Surrogate-model predictions

rutile SnO2, Sb substituting for Sn immediately neighbouring one Ag atom in place of a host Sn atom | surrogate HSE06 | binding energy (positive if they attract) (between neutral defects) 2.5 eV
HfSiO4 (I41/amd), Fe interstitial beside Be replacing a Hf atom | surrogate HSE06 | binding energy for all-neutral constituents 7.99 eV
MgO (Fm-3m), Ti on Mg's site next to interstitial Fe | estimated HSE06 | binding energy (positive if they attract) (Ti_Mg(0) + Fe_i(0) → Ti_Mg–Fe_i(0)) 0.57 eV
β-Ga2O3, extra C atom between lattice sites and Ti at a site normally held by Ga on neighbouring sites | estimated HSE06 | Fermi-level-dependent binding energy at the host's own trapped hole's level -0.78 eV
silicon, Li_Si-Zn_Si complex | ML-predicted HSE06 | binding energy (positive if they attract) (Li_Si(+1) + Zn_Si(0) → Li_Si–Zn_Si(+1)) 1.85 eV
monoclinic HfO2, Lu on Hf's site next to interstitial Ni | ML-predicted HSE06 | charge-neutral pair binding energy 3.28 eV
h-BN (P63/mmc), 1NN complex of P on the N sublattice with Cl occupying one N site | ML-estimated HSE06 | pair binding energy (Cl_N(+2) + P_N(0) → Cl_N–P_N(+2)) 0.12 eV
crystalline InGaZnO4, with Ga and Zn ordered in rows, Al_In-Si_In pair | ML-estimated HSE06 | binding energy evaluated at the conduction band's bottom 0.1 eV